None of the values below was calculated or measured; each is a machine-learned estimate of what the named method would yield. Some random noise has been added.

For interstitial Zn located at the Si(110)/Ta boundary (remark: an idealized interface), the bulk-to-interface transfer energy (dopant energy at the best interface site minus that in the semiconductor) at the ML-r2SCAN level of theory is -2.7 eV.
As for an extra vanadium atom between lattice sites in the first coordination shell of Be on the Ge sublattice in SiGe, the pair binding strength (energy by which the neutral pair lies below its separate neutral constituents) with ML-HSE06 comes out at about 2.24 eV.
The ML-HSE06 result for the binding energy (energy released when two neutral defects form a neutral pair) of the Fe_Ge substitutional defect paired with In at a site normally held by Ge at nearest-neighbour distance in germanium is 0.3 eV.
Using ML-r2SCAN+rVV10, we find that the relaxed interfacial work of separation for the Co(0001)-on-zircon-type ScPO4(100) interface carrying O at 7.9 atoms per nm² (remark: this method failed a lab check: a work of adhesion's change between two substrates) is about 0.4 J/m².
The ML-HSE06 prediction for the association energy (energy released on pairing, with all species neutral) of substitutional Zn on the Hf site as a nearest neighbour of Te at a site normally held by O in HfZrO4 (Pc) is 4.2 eV.
For the Li(110)/rock salt-type ZrN(001) junction incorporating 1.2e15 H atoms per square centimetre (remark: this method has passed no lab check, and failed one on pairs that react), ML-r2SCAN+rVV10 gives the work of separation after relaxation as about 2.0 J/m².
The value we adopt for the ML-r2SCAN segregation energy of the CaGe/Si(110) heterointerface hosting one Li atom in an interstitial position (remark: an idealized interface) is -0.6 eV.
What does ML-r2SCAN give for the dopant segregation energy of an interface between NiSi2 and Ge(110) containing a substitutional Mg atom (remark: an idealized interface)? -1.39 eV.
If you need the separation energy per unit area (after relaxation, impurity kept on the side that minimizes the energy) for the Pd(001)/SnO2(110) (rutile structure) interface with 7.0e14 atoms/cm² of P (remark: this method failed a lab check: a work of adhesion's change between two substrates), ML-r2SCAN+rVV10 gives 1.5 J/m2.
Question: For the nearest-neighbour configuration of one Sc atom in an interstitial position and interstitial Li in 3C-SiC, what is the neutral binding energy (referenced to the two isolated neutral defects, positive if pairing is favoured) in ML-HSE06? Answer: 0.7 eV.
Turning to B-ended aluminium diboride-type ZrB2(0001) covered first with 8.1e14 Al atoms per square centimetre and then with NiAl(110) (remark: not checked against measurements), the ML-r2SCAN impurity-modified work of separation amounts to about 2.38 J/m².
ML-HSE06 | a complex of an extra Ta atom between lattice sites and interstitial Co at nearest-neighbour separation in α-Al2O3 | complex binding energy (sum of the two neutral formation energies minus that of the neutral pair) | 1.32 eV
For an overlayer of W(110) on orthorhombic perovskite-type LaScO3(100) with 10.9 atoms of S per square nanometre at the buried interface (remark: not checked against measurements), ML-r2SCAN gives the work of separation (relaxed, with the impurity staying on whichever surface gives the lower energy) as about 0.21 J/m2.
